# Neural-network predictions for real and hypothetical materials

| Compound | Space group | Case | Functional | Remark | Result |
|---|---|---|---|---|---|
| Sn$_{2}$MgO$_{3}$ | #62 | $\mathrm{Fe_{Mg}}$ defect | ML-r2SCAN with HSE06 band edges | further charges may be stable | (0/-) level relative to the valence band maximum 1.6 eV |
| Ti15TaIr32 | R-3m | (01-15) surface | ML-r²SCAN | - | work function 4.6 eV |
| CaP2O6 | P-31m | - | ML-HSE06 | - | estimated band gap 7.7 eV |
| Si$_{2}$N$_{2}$O(010) (Cmc2$_{1}$) with an Os(10$\bar{1}$1) (P6$_{3}$/mmc) overlayer | - | - | ML-r2SCAN+rVV10 with HSE06 band edges | this method failed a lab check | n-type Schottky barrier height 4.2 eV |
| amorphous Nb$_{0.6}$Si$_{0.4}$O$_{2.3}$/ML WS$_{2}$ insulator-semiconductor interface | - | - | ML-r2SCAN with hybrid band edges | a learned potential made the glass; this method failed a lab check | ΔE$_{c}$ (Nb$_{0.6}$Si$_{0.4}$O$_{2.3}$ relative to WS$_{2}$) 0.2 eV |
| MgLi$_{2}$Si | #215 | $\mathrm{Al_{Si}}$ defect | ML-HSE06 | further charges may be stable | (0/-) level relative to the valence band maximum 0.0 eV |
| Mn$_{8}$Mo$_{3}$Ge | #156 | - | ML-r²SCAN | - | ΔH$_{f}$ 0.1 eV per atom |
| Ni$_{2}$CaSb$_{2}$ | #139 | (314) slab | ML-r²SCAN | - | surface energy γ 0.6 J m⁻² |
| LiI$_{4}$Os$_{2}$H$_{13}$ | #194 | (11$\bar{2}$0) slab, from the bulk band edges | ML-r²SCAN | - | ionization energy 6.0 eV |
| SrMg2In | Amm2 | (001) surface | ML-r²SCAN | - | surface energy γ 0.6 J m⁻² |
| β-Ta$_{3}$Ge | - | Ta vacancy ($\mathrm{V_{Ta}}$) diffusion, path: the easiest | ML-r2SCAN on a learned potential's paths | - | migration energy ΔE$_{m}$ 2.2 eV |
| NiVS | P213 | - | ML-r²SCAN | - | bulk resistivity at room temperature 107 μΩ·cm |